Estimated by a model fitted to DFT

ML-predicted HSE gives vanadium in an interstitial position next to Mn in an interstitial position in Si (remark: shallow levels aren't counted) a charge-state transition level (0/+) referenced to the VBM of 0.79 eV. surrogate HSE06 predicts that Sb substituting for Ga directly beside an extra H atom between lattice sites in zinc-blende GaAs has a defect-pair binding energy for Sb_Ga(+2) + H_i(-1) → Sb_Ga–H_i(+1) of 1.15 eV. estimated HSE06 predicts that the interstitial Ag atom with charge +2 in Ga2O3 (space group C2/m) (β-phase) has a migration barrier of 0.36 eV. ML-predicted HSE06 predicts that a complex of a Ge_Si substitution and I on the N site in β-Si3N4 has a binding energy (positive if they attract) (Fermi level at the valence band's top) of 0.1 eV.